Surrogate-model predictions for possibly hypothetical materials.

With ML-DFT (r2SCAN), we obtain for non-crystalline zirconium niobium silicon oxide (Zr0.58Nb0.25Si0.17O2.125) (remark: a learned potential made the glass) a static relative permittivity of 18.7. With ML-DFT (r2SCAN), we obtain for non-crystalline Hf-La-Ti-O (cation ratio Hf:La:Ti = 78:13:9) (remark: a learned potential made the glass) a static relative permittivity of 20.6. Calculations on non-crystalline IGZO (Zn:In:Ga = 43:31:26) with ML-DFT (r2SCAN) (remark: a learned potential made the glass) yield a static relative permittivity of 13.7. Calculations on amorphous Si57Sr17Ge17Mg9 oxide with ML-DFT (r2SCAN) (remark: a learned potential made the glass) yield a static relative permittivity of 6.59. With ML-DFT (r2SCAN), we obtain for non-crystalline silicon aluminum zirconium oxide (Si0.67Al0.17Zr0.16O1.915) (remark: a learned potential made the glass) a static relative permittivity of 5.76. With ML-DFT (r2SCAN), we obtain for amorphous Ge36Si26Se38 (remark: a learned potential made the glass) a static relative permittivity of 14.1. Calculations on amorphous Pb32Hf28Si24Ta16 oxide with ML-DFT (r2SCAN) (remark: a learned potential made the glass) yield a static relative permittivity of 15.3. With ML-DFT (r2SCAN), we obtain for non-crystalline Si30B12.3O16.2N41.5 (remark: a learned potential made the glass) a static relative permittivity of 6.63. Calculations on amorphous Hf56Si25Zr12Sr7 oxide with ML-DFT (r2SCAN) (remark: a learned potential made the glass) yield a static relative permittivity of 14.1. Calculations on non-crystalline Te-Ge-Si-As (33 at.% Ge, 21 at.% Si and 11 at.% As, balance Te) with ML-DFT (r2SCAN) (remark: a learned potential made the glass) yield a static relative permittivity of 19.8. Calculations on non-crystalline Ge-Nb-O (cation ratio Ge:Nb = 82:18) with ML-DFT (r2SCAN) (remark: a learned potential made the glass) yield a static relative permittivity of 7.12. With ML-DFT (r2SCAN), we obtain for amorphous As18Te45S13Se24 (remark: a learned potential made the glass) a static relative permittivity of 21.0. Calculations on non-crystalline Si27.3B11.2O41.8N19.7 with ML-DFT (r2SCAN) (remark: a learned potential made the glass) yield a static relative permittivity of 4.72. With ML-DFT (r2SCAN), we obtain for non-crystalline Ta-Ge-Nb-Lu-O (cation ratio Ta:Ge:Nb:Lu = 82:11:4:3) (remark: a learned potential made the glass) a static relative permittivity of 17.1. With ML-DFT (r2SCAN), we obtain for non-crystalline La19.8Si13.8Y5.9O49N11.5 (remark: a learned potential made the glass) a static relative permittivity of 18.6. With ML-DFT (r2SCAN), we obtain for amorphous Al48Ni21Sc19La12 oxynitride with 37% N (remark: a learned potential made the glass) a static relative permittivity of 15.3. Calculations on non-crystalline B36Hf9O20.9N34.1 with ML-DFT (r2SCAN) (remark: a learned potential made the glass) yield a static relative permittivity of 8.5. With ML-DFT (r2SCAN), we obtain for non-crystalline Al15.1B14.3Zr6.1Mg5.3O54.5N4.7 (remark: a learned potential made the glass) a static relative permittivity of 9.1. With ML-DFT (r2SCAN), we obtain for non-crystalline As-Se (47 at.% Se, balance As) (remark: a learned potential made the glass) a static relative permittivity of 11.8. Calculations on amorphous La51Ca49 oxynitride with 12% N with ML-DFT (r2SCAN) (remark: a learned potential made the glass) yield a static relative permittivity of 21.3. With ML-DFT (r2SCAN), we obtain for non-crystalline Hf22.4Ta7.4Sc6.6Al2.3O30.7N30.7 (remark: a learned potential made the glass) a static relative permittivity of 24.3. Calculations on amorphous Si97Co3 oxide with ML-DFT (r2SCAN) (remark: a learned potential made the glass) yield a static relative permittivity of 3.82. Calculations on amorphous As39P20Sb41 with ML-DFT (r2SCAN) (remark: a learned potential made the glass) yield a static relative permittivity of 31.4. With ML-DFT (r2SCAN), we obtain for amorphous Si59Ca24B17 oxide (remark: a learned potential made the glass) a static relative permittivity of 5.99.